Surrogate-model predictions

hexagonal Mg (10-11) on hexagonal Sr (0001)
functional: surrogate r2SCAN+rVV10
W_sep: 1.1 J m⁻²

P4/nmm BiOF(001) on Pnma MoO3(100)
functional: surrogate r2SCAN+rVV10
W_sep: 0.3 J m⁻²

fluorite-type PtIn₂ (111) on rhombohedral Bi₂GeTe₄ (0001)
functional: surrogate r2SCAN+rVV10
remark: this method failed a lab check: work of separation
W_sep: 0.6 J m⁻²

orthorhombic Cs₂S₃ (110) on rhombohedral NaLuS₂ (10-14)
functional: surrogate r2SCAN+rVV10
W_sep: 0.4 J m⁻²

monoclinic Ni₃Sn₄ (20-1) on monoclinic NbAs₂ (001)
functional: surrogate r2SCAN+rVV10
W_sep: 2.3 J m⁻²

orthorhombic IrGe (011) on orthorhombic La₃TaO₇ (001)
functional: surrogate r2SCAN+rVV10
remark: this method failed a lab check: work of separation
W_sep: 1.7 J m⁻²

P63/mmc GaS(0001) on P63mc PbI2(0001) [4H polytype]
functional: surrogate r2SCAN+rVV10
W_sep: 0.2 J m⁻²

Fm-3m Au(110) on Pm-3m MgAu(110)
functional: surrogate r2SCAN+rVV10
W_sep: 2.4 J m⁻²